# Neural-network predictions for real and hypothetical materials

Sn2SbSe in R-3m by ML-DFT (r2SCAN) => formation energy with spin-orbit coupling -0.17 eV/atom
AgBS2 in I-42d by ML-DFT (r2SCAN) => mean phonon frequency 305 cm-1
NiAl (110) coating on TaN (001) (rock salt type) by ML-r2SCAN+rVV10 => spacing 2.19 Å
trigonal GaGeSbS in P3m1, #156 by ML-r2SCAN+rVV10 shifted to the HSE06 gap => refractive index at 589 nm (across c) 3.87